Machine-learning estimates, not calculations

| Formula | Case | Theory | Remark | (0/+) charge transition level below the CBM [eV] |
|---|---|---|---|---|
| 4H-carborundum | V(C)–Te(C) | ML-HSE06 | shallow levels aren't counted | 1.25 |